| Formula | Symmetry | System | Method | Remark | Result |
|---|---|---|---|---|---|
| Ca3La2Li3ScF18 | P3 | - | ML-PBE0 | - | predicted E_gap 9.81 eV |
| As2 Mg2 Sr1 | P-3m1 | Mg-site Li | ML-HSE | further charges may be stable | ε(0/-) − Ev 0.04 eV |
| Mo1 Os3 | Pmmn | - | ML-r²SCAN | - | predicted E_gap 0.00 eV |
| La1 Sc1 Se7 Si2 (110) | P4 | from the bulk band edges | ML-r²SCAN | - | ionization potential 6.25 eV |